Machine-learning estimates for known or invented materials (not first-principles results).

Crystal; Symmetry; System; Functional; Remark; Result
hexagonal barium aluminum germanide BaAlGe; P63/mmc; barium diffusing interstitially, path: the easiest; ML-r2SCAN on a learned potential's paths; -; diffusion barrier 0.55 eV
hexagonal holmium cobalt germanide HoCo3Ge2; P6/mmm; -; ML-DFT (r2SCAN); -; compression modulus 157 GPa
cubic Mn; Fm-3m; dilute Ru dopant; ML-DFT (r2SCAN); -; enthalpy of dissolution of the solute from its elemental form -0.51 eV
Fr2Al2SeS3; C2; Fr on Al's site, in the growth that favours it most; ML-r2SCAN+rVV10 with HSE06 band edges; further charges may be stable; defect formation energy with EF halfway between the VBM and CBM 2.90 eV
non-crystalline SnSbTe (atomic ratio Sn:Sb:Te = 42:31:27); -; -; ML-r2SCAN with HSE06's shift; "a learned potential made the glass; this method failed a lab check"; estimated band gap energy by the Tauc method 0.27 eV
triclinic Y2Al2Sn4WSe3O23; P-1; -; ML-DFT (r2SCAN); -; static relative permittivity 15.0
hexagonal LaMg3Ag2 intermetallic; P6/mmm; -; ML-r2SCAN+rVV10; -; shear modulus of elasticity 24.8 GPa
monolayer ZrS3/Cu(111) interface; -; -; ML-r2SCAN+rVV10 with HSE06 band edges; this method failed a lab check; electron injection barrier 0.15 eV
Si(001)–ErPt3 interface; -; -; ML-r2SCAN with HSE06 band edges; "this method failed a lab check; 4f levels left out"; electron injection barrier 0.58 eV
VNiGe2; Imma; -; ML-DFT (r2SCAN); -; compression modulus 141 GPa
monoclinic NiMnS2O7; C2; temp. 300 K; ML-r2SCAN+U; -; kL (no isotope scattering) 1.49 W/mK
orthorhombic strontium nickel oxide SrNiO2; Pnma; -; ML-DFT (r2SCAN); -; formation energy -2.04 eV per atom